Rough figures, taken from calculations and perturbed at random

According to approximate HSE06, a F–Al defect pair (FO–AlHf) in monoclinic hafnium dioxide (space group P21/c, No. 14) has a (0/+1) thermodynamic transition level above the valence band edge of 0.96 eV.